Estimated by a model fitted to DFT

Compound  Functional  Remark  Result
Pn-3m Cu2O (110) with a P-6m2 WN (10-10) overlayer  ML-estimated r²SCAN+rVV10  this method failed a lab check: work of separation  work of interfacial separation 1.4 J m-2
F-43m AlSb (110) with a P6/mmm ZrB2 (10-11) overlayer  ML-estimated r²SCAN+rVV10  this method failed a lab check: work of separation  work of interfacial separation 1.75 J m-2
P-3m1 Pr2O2Se (01-11) with a Pm-3m Ti3AlN (110) overlayer  ML-estimated r²SCAN+rVV10  this method failed a lab check: work of separation  work of interfacial separation 2.2 J m-2
P63mc CdS (10-10) with a P-3m1 La2O2Se (0001) overlayer  ML-estimated r²SCAN+rVV10  -  work of interfacial separation 0.88 J m-2
Cu3Au(111) on Al2O3(01−12) (corundum structure)  ML-estimated r²SCAN+rVV10  this method failed a lab check: a work of adhesion's change between two substrates  work of separation (WoS) 1.23 J m-2
Pca21 Bi2MoO6 (100) with a F-43m GaP (100) overlayer  ML-estimated r²SCAN+rVV10  -  work of interfacial separation 0.98 J m-2
P42/mnm CrO2 (101) with a Fm-3m ErSb (100) overlayer  ML-estimated r²SCAN+rVV10  -  work of interfacial separation 2.23 J m-2
V2C (110) with a V (110) overlayer  ML-estimated r²SCAN+rVV10  this method has passed no lab check, and failed one on pairs that react  work of separation (WoS) 4.95 J m-2
I4/mcm Hf2Ge(112) on P63/mmc Ti3SiC2(0001)  ML-estimated r²SCAN+rVV10  -  work of interfacial separation 4.36 J m-2
Pmn21 Cu2HgSiS4 (010) with a Pnma Ru2Si (100) overlayer  ML-estimated r²SCAN+rVV10  this method failed a lab check: work of separation  work of interfacial separation 2.04 J m-2
R-3m TlBiS2 (01-12) with a P-3m1 SrZn2As2 (10-11) overlayer  ML-estimated r²SCAN+rVV10  -  work of interfacial separation 0.57 J m-2
Fm-3m TbTe (100) with a Pnma MoGe2 (001) overlayer  ML-estimated r²SCAN+rVV10  -  work of interfacial separation 1.7 J m-2
Fm-3m Pd (111) with a Pm-3m TiRu (110) overlayer  ML-estimated r²SCAN+rVV10  -  work of interfacial separation 4.97 J m-2
Immm Na2PtO2 (001) with a P63/mcm Zr5Ge3 (10-10) overlayer  ML-estimated r²SCAN+rVV10  this method failed a lab check: work of separation  work of interfacial separation 2.12 J m-2
I4/mcm Ni2B(101) on I4/m CsAgO(100)  ML-estimated r²SCAN+rVV10  this method failed a lab check: work of separation  work of interfacial separation 0.94 J m-2
Pm-3m HoMg(100) on Pm-3m LaAlO3(100)  ML-estimated r²SCAN+rVV10  this method failed a lab check: work of separation  work of interfacial separation 3.16 J m-2
Immm CsS(010) on I-42d SiO2(101)  ML-estimated r²SCAN+rVV10  -  work of interfacial separation 1.74 J m-2
Pm-3m SrMg (100) with a P4/mbm Mo3B2 (201) overlayer  ML-estimated r²SCAN+rVV10  -  work of interfacial separation 2.43 J m-2
P42/mnm MoO2 (100) with a P63/mmc Cr2AlC (0001) overlayer  ML-estimated r²SCAN+rVV10  -  work of interfacial separation 3.59 J m-2
R-3m GaGeTe (0001) with an I41/amd ScVO4 (100) overlayer  ML-estimated r²SCAN+rVV10  -  work of interfacial separation 0.3 J m-2
I41/a CaWO4 (001) with a P-43m Cu3TaS4 (100) overlayer  ML-estimated r²SCAN+rVV10  -  work of interfacial separation 0.78 J m-2
I4/mmm Ba2ZnN2 (101) with an I4/mmm Ca4As2O (101) overlayer  ML-estimated r²SCAN+rVV10  -  work of interfacial separation 0.98 J m-2
Pm-3m Ni3Si (110) with a Fm-3m Pt (110) overlayer  ML-estimated r²SCAN+rVV10  -  work of interfacial separation 5.03 J m-2
Cmce Ga (100) with a Fm-3m Cu (111) overlayer  ML-estimated r²SCAN+rVV10  -  work of interfacial separation 2.58 J m-2
Fm-3m K2Se(111) on Pnma CaSc2O4(100)  ML-estimated r²SCAN+rVV10  -  work of interfacial separation 0.78 J m-2
Im-3m Li (100) with a P42/mnm RuO2 (110) overlayer  ML-estimated r²SCAN+rVV10  -  work of interfacial separation 3.43 J m-2
P-3c1 Mg4Nb2O9 (0001) with a Fm-3m ScB12 (111) overlayer  ML-estimated r²SCAN+rVV10  this method failed a lab check: work of separation  work of interfacial separation 1.28 J m-2
F-43m GaN (110) with a Pm-3m CoAl (110) overlayer  ML-estimated r²SCAN+rVV10  this method failed a lab check: work of separation  work of interfacial separation 2.22 J m-2
Pnnm OsSb2 (010) with a F-43m AlSb (110) overlayer  ML-estimated r²SCAN+rVV10  -  work of interfacial separation 1.42 J m-2
Pm-3m YbIn (111) with a Fm-3m Co2MnAl (111) overlayer  ML-estimated r²SCAN+rVV10  -  work of interfacial separation 3.05 J m-2
Pm-3m NiAl (110) with a Pm-3m YZn (100) overlayer  ML-estimated r²SCAN+rVV10  -  work of interfacial separation 2.78 J m-2
Imm2 Cu2SnTe3 (010) with a Fd-3m HfMo2 (110) overlayer  ML-estimated r²SCAN+rVV10  -  work of interfacial separation 2.75 J m-2